Wherever a method is named below, the value is a machine-learned estimate of what it would give, not a calculation or measurement. Some random noise has been added.

We report the ML-r2SCAN+rVV10 work of separation for a film of Bi(0001) on bixbyite-type Sc2O3(110) with C at a dose of 2.9e14 cm^-2 at the interface (remark: this method failed a lab check: a work of adhesion's change between two substrates) as 0.47 J/m2.
Note on one O atom in an interstitial position at the buried interface of amorphous SiO1.22N0.52-covered SiGe(001) (remark: an idealized interface; a learned potential made the glass): segregation energy per atom (most stable interface position minus a position inside the semiconductor) with ML-r2SCAN is -1.6 eV.
For the dopant segregation energy for N on the Ge sublattice at the junction of NiAs and Ge(001) (remark: an idealized interface), the ML-r2SCAN value is -2.33 eV.
Based on ML-r2SCAN, the relaxed film-substrate work of separation for the Rh(111)-on-LiTaO3(10-10) (lithium niobate structure) interface carrying N at a coverage of 0.21 ML (remark: not checked against measurements) is estimated at 0.31 J/m².
Based on ML-r2SCAN, the energy of segregation (dopant at the optimal interface site minus dopant in the semiconductor) for V3Sn on Si(110) with the P-on-Si substitution at the interface (remark: an idealized interface) is estimated at about -1.5 eV.
Next is B on the Si sublattice at the interface of ReSi on Si(111) (remark: an idealized interface), where ML-r2SCAN puts the minimum segregation energy (interface minus semiconductor interior, at the most favourable site) at about -0.1 eV.
With exchange and correlation described by ML-HSE06, the neutral-pair binding energy for substitutional Mg on the Si site and a vacant O site in adjacent positions in the orthorhombic Si2N2O lattice is about 3.52 eV.
For the pairing energy (isolated neutral defects minus neutral pair, positive if bound) for a defect pair in ZnTe (F-43m) with substitutional S on the Te site next to Sc at a site normally held by Zn, the ML-HSE06 value is 1.31 eV.
For the pair binding energy of interstitial Hf directly beside the F_i defect in Al2O3 (R-3c) (remark: all defects neutral), ML-HSE06 yields about 7.5 eV.
Next is Te at a site normally held by Si at the interface that Si(001) forms with Ta (remark: an idealized interface), where ML-r2SCAN puts the energy of segregation (dopant at the optimal interface site minus dopant in the semiconductor) at about -1.5 eV.
At the ML-HSE06 level, the defect binding energy (pair and separate parts all uncharged, positive means bound) for a complex of a single Na interstitial and Bi substituting for Si at nearest-neighbour separation in α-quartz SiO2 is 2.7 eV.
System: the N-on-Sb substitution and Si on the Ga sublattice on neighbouring sites in GaSb; functional: ML-HSE06; neutral complex binding energy: about 0.6 eV.
The defect-pair binding energy (all species neutral, positive for attraction) obtained with ML-HSE06 for a vacant Si site and the Cd-on-Si substitution on neighbouring sites in SiGe, ordered as zinc blende (the real alloy is random) is 2.1 eV.
The ML-HSE06 value of the binding energy (neutral pair relative to its separate neutral parts, positive if bound) for Pt at an interstitial site directly beside one Zn atom in place of a host Si atom in SiGe, ordered as zinc blende (the real alloy is random) is 1.39 eV.
We consider substitutional Zn on the Si site at an interface site in the Ba/SiGe(110) stack (remark: an idealized interface), for which the ML-r2SCAN best-site segregation energy is about -1.2 eV.
Modelling the Ti/Ge(110) heterointerface hosting one vanadium atom in an interstitial position (remark: an idealized interface) with ML-r2SCAN, one finds that the dopant segregation energy is -3.6 eV.
The segregation energy (energy change on moving the dopant from inside the semiconductor to its most stable interface site) that ML-r2SCAN assigns to an extra Al atom between lattice sites at the Ge(001) face beneath a layer of Zr (hcp) (remark: an idealized interface) is about -3.63 eV.
